Machine-learning estimates, not calculations

- R-3c TeO3(01-12) on I-42d CuBS2(101): ML-predicted r²SCAN+rVV10 W$_{sep}$ 1.83 J/m^2
- Fd-3m LuRh2(110) on Cmcm ZrGe2(010): ML-predicted r²SCAN+rVV10 W$_{sep}$ 3.82 J/m^2
- P-6m2 LiPd(10-10) on I4/mmm TiH2(101): ML-predicted r²SCAN+rVV10 W$_{sep}$ 2.59 J/m^2
- α-V$_2$C (110) on top of CsCl-type NdCd (100): ML-predicted r²SCAN+rVV10 W$_{sep}$ 3.46 J/m^2
- tetragonal Zr$_5$Te$_4$ (100) on top of orthorhombic Li$_2$PdO$_2$ (001): ML-predicted r²SCAN+rVV10 (remark: this method failed a lab check: work of separation) W$_{sep}$ 0.56 J/m^2
- orthorhombic RuB$_2$ (110) on top of cementite-type Cr$_3$C (011): ML-predicted r²SCAN+rVV10 W$_{sep}$ 5.07 J/m^2
- In (101)–Ni$_2$B (112) interface: ML-predicted r²SCAN+rVV10 (remark: this method has passed no lab check, and failed one on pairs that react) W$_{sep}$ 2.63 J/m^2
- P63/mmc AgAlO2(10-10) on Pm-3m CsCl(110): ML-predicted r²SCAN+rVV10 W$_{sep}$ 0.45 J/m^2
- orthorhombic PtSi (011) on top of hexagonal Tm (10-10): ML-predicted r²SCAN+rVV10 W$_{sep}$ 4.04 J/m^2
- Cr(110) on LaScO3(010) (orthorhombic perovskite structure): ML-predicted r²SCAN+rVV10 (remark: this method failed a lab check: a work of adhesion's change between two substrates) W$_{sep}$ 1.74 J/m^2
- P42/n Nb3Si(100) on I4/mcm CuAl2(101): ML-predicted r²SCAN+rVV10 W$_{sep}$ 3.44 J/m^2
- P63/mmc Pm(0001) on F-43m CdTe(111)A: ML-predicted r²SCAN+rVV10 (remark: this method failed a lab check: work of separation) W$_{sep}$ 1.86 J/m^2